Machine-learning estimates, not calculations

We ran ML-HSE06 on a nearest-neighbor pair of interstitial Ni and Hf at an Y site in bixbyite Y2O3 (remark: shallow levels aren't counted) and found that its ε(+3/+2) above the valence band maximum is 1.64 eV.

When P on In's site next to interstitial In in CuAu-I ordered InGaAs2 [P-4m2] (an ordered alloy) is calculated with surrogate HSE06, the binding energy (positive if they attract) (Fermi level at mid-gap) is 0.8 eV.

We ran estimated HSE06 on As on In's site next to a vacancy of Ga in InGaZnO4 [P2/m] (an ordered alloy) and found that its E_B (neutral) is 3.37 eV.

When interstitial Fe next to interstitial H in SiGe, ordered as zinc blende (the real alloy is random) is calculated with estimated HSE06, the binding energy (positive if they attract) (Fe_i(0) + H_i(-1) → Fe_i–H_i(-1)) is 0.42 eV.

When the 1NN complex of one Mg atom in place of a host Al atom with the B_La substitutional defect in rhombohedral LaAlO3 [R-3c] is calculated with surrogate HSE06, the binding energy (positive if they attract) (B_La(+2) + Mg_Al(+1) → B_La–Mg_Al(+3)) is 1.03 eV.

We ran estimated HSE06 on one N atom in place of a host O atom immediately neighbouring Ca occupying one In site in bixbyite In2O3 [Ia-3] (remark: shallow levels aren't counted) and found that its ε(+4/+3) above the valence band maximum is 0.89 eV.

When substitutional Sc on the Al site in the first coordination shell of the La_Al substitutional defect in α-Al2O3 is calculated with ML-predicted HSE06 (remark: shallow levels aren't counted), the ε(0/-2) referenced to the valence band edge is 7.73 eV.

We ran ML-estimated HSE06 on Al on Si's site next to Pd on Si's site in silicon and found that its energy gain upon Al_Si(-1) + Pd_Si(0) → Al_Si–Pd_Si(-1) is 0.58 eV.

When a complex of K at an interstitial site and Al substituting for Zn at nearest-neighbour separation in zinc-blende ZnTe is calculated with ML-predicted HSE06 (remark: shallow levels aren't counted), the charge transition level (+2/0) below the conduction band minimum is 0.06 eV.

When the Al_Ge-K_Ge pair in rutile GeO2 [P42/mnm] is calculated with ML-predicted HSE06 (remark: shallow levels aren't counted), the (0/-1) level measured from the valence band maximum is 1.09 eV.

We ran ML-predicted r2SCAN on N migration by the vacancy mechanism in Cu [Fm-3m] (fcc, on Cu's site, paired with a vacancy of Cu) and found that its rate-limiting migration barrier is 1.06 eV.

We ran ML-HSE06 on Be on Si's site next to interstitial F in 3C-SiC [F-43m] and found that its binding energy with the Fermi level at the valence band's top is 2.27 eV.

When a complex of substitutional silver on the gallium sublattice and tungsten in place of one gallium atom in wurtzite GaN is calculated with ML-HSE06, the pair binding energy (Ag_Ga(-1) + W_Ga(+3) → Ag_Ga–W_Ga(+2)) is 1.66 eV.

We ran ML-estimated HSE06 on interstitial F adjacent to Si at a site normally held by Ga in beta-Ga2O3 [C2/m] and found that its energy lowering upon pairing, Si_Ga(+1) + F_i(0) → Si_Ga–F_i(+1) is -0.04 eV.

We ran estimated HSE06 on the B_Hf-N_O complex in monoclinic HfO2 and found that its binding energy (positive if they attract) (B_Hf(0) + N_O(+4) → B_Hf–N_O(+4)) is 3.89 eV.

When Hf substituting Ge and migrating via a Ge vacancy with charge +1 in Ge [Fd-3m] (diamond-cubic) is calculated with estimated HSE06, the energy barrier for diffusion (excluding formation) is 1.64 eV.

When Al migration by the vacancy mechanism in ZrN [Fm-3m] (rock-salt, on N's site, paired with a vacancy of N) is calculated with ML-predicted r2SCAN, the migration enthalpy is 3.99 eV.

We ran ML-predicted HSE06 on the first-neighbour pair formed by Ge substituting for Al and the Cl interstitial in wurtzite AlN [P63mc] and found that its binding energy (positive if they attract) (Ge_Al(+1) + Cl_i(-1) → Ge_Al–Cl_i(0)) is 0.8 eV.

We ran ML-predicted HSE06 on Be substituting for Ga paired with K on the Ga site in zinc-blende GaAs and found that its reaction energy gain for Be_Ga(-1) + K_Ga(0) → Be_Ga–K_Ga(-1) is 0.5 eV.

When Re on Zn's site next to a vacancy of Zn in wurtzite ZnO is calculated with ML-HSE06, the binding energy of the +2 complex is 2.01 eV.

When a nearest-neighbor pair of a S atom occupying an O site and a Re atom occupying a La site in A-La2O3 is calculated with ML-estimated HSE06, the binding energy of the -2 complex is 1.35 eV.

When the Ga_N-P_Si pair in β-Si3N4 is calculated with ML-predicted HSE06 (remark: shallow levels aren't counted), the energy of the 0/-1 transition below the conduction band bottom is 2.48 eV.

When Al on C's site next to Zn on C's site in diamond (C) is calculated with ML-HSE06, the binding energy (positive if they attract) (Al_C(-1) + Zn_C(0) → Al_C–Zn_C(-1)) is 2.96 eV.

When the 1NN complex of a vacant S site with substitutional Mg on the W site in bulk 2H-WS2 is calculated with ML-predicted HSE06, the complex binding energy, Mg_W(-2) + v_S(0) → Mg_W–v_S(-2) is 0.64 eV.